These calculated values have been blurred a little, so none is exact.

Approximate HSE06+SOC | In<sub>0.625</sub>Al<sub>0.375</sub>As<sub>0.375</sub>Sb<sub>0.625</sub>/GaSb on a (001) GaSb substrate | ΔE<sub>c</sub> (second layer relative to the first layer) | -0.1 eV
Our approximate HSE06+SOC estimate of the ΔE<sub>c</sub> (second layer relative to the first layer) for InP/In<sub>0.875</sub>Al<sub>0.125</sub>As<sub>0.5</sub>P<sub>0.5</sub> on a (001) InP substrate is -0.17 eV.
Approximate HSE06+SOC predicts the ΔE<sub>c</sub> (second layer relative to the first layer) for In<sub>0.5</sub>Ga<sub>0.5</sub>As<sub>0.1875</sub>P<sub>0.8125</sub>/In<sub>0.75</sub>Al<sub>0.1875</sub>Ga<sub>0.0625</sub>P on a (001) GaAs substrate to be about 0.15 eV.
Using approximate HSE06+SOC, we find that the ΔE<sub>c</sub> (second layer relative to the first layer) for MgSe/Al<sub>0.1875</sub>Ga<sub>0.8125</sub>As<sub>0.3125</sub>Sb<sub>0.6875</sub> on a (110) InP substrate (remark: this method failed a lab check: barrier for electrons) is about -0.2 eV.
Question: For In0.25Al0.75N/In0.125Ga0.875N on GaN(0001), what is the ΔE<sub>c</sub> (second layer relative to the first layer) in approximate HSE06+SOC? Answer: about -0.56 eV.
The short answer is that the approximate dielectric-dependent hybrid+SOC ΔE<sub>c</sub> (second layer relative to the first layer) for KNbO<sub>3</sub>/Pb<sub>0.5</sub>Ba<sub>0.5</sub>TiO<sub>3</sub> on a (001) KTaO<sub>3</sub> substrate (remark: this method failed a lab check: barrier for electrons) is about 0.38 eV.
For the ΔE<sub>c</sub> (second layer relative to the first layer) of InAs0.5625P0.4375/InP on In0.6875Al0.3125As(001), approximate HSE06+SOC yields -0.1 eV.
Within approximate HSE06+SOC, the ΔE<sub>c</sub> (second layer relative to the first layer) for Al0.875Ga0.125Sb/In0.1875Al0.0625Ga0.75Sb on Al0.1875Ga0.8125Sb(110) comes to -0.33 eV.
Based on approximate HSE06+SOC, the ΔE<sub>c</sub> (second layer relative to the first layer) for Hg<sub>0.1875</sub>Mg<sub>0.8125</sub>Se<sub>0.5625</sub>Te<sub>0.4375</sub>/Hg<sub>0.625</sub>Mg<sub>0.375</sub>Se<sub>0.5</sub>Te<sub>0.5</sub> on a (110) Zn<sub>0.75</sub>Mg<sub>0.25</sub>Te substrate is estimated at -1.00 eV.
In this work, the ΔE<sub>c</sub> (second layer relative to the first layer) for In0.5625Ga0.4375As0.0625Sb0.9375/In0.9375Ga0.0625As on InAs0.625Sb0.375(001) (remark: a layer has next to no gap) at the approximate HSE06+SOC level is -0.51 eV.
For InAs/In<sub>0.375</sub>Al<sub>0.625</sub>As<sub>0.3125</sub>Sb<sub>0.6875</sub> on a (001) InAs substrate, the ΔE<sub>c</sub> (second layer relative to the first layer) at the approximate HSE06+SOC level of theory is 1.3 eV.
Density functional theory with approximate HSE06+SOC puts the ΔE<sub>c</sub> (second layer relative to the first layer) for AlSb<sub>0.125</sub>P<sub>0.875</sub>/GaAs on a (001) GaAs substrate at 0.02 eV.
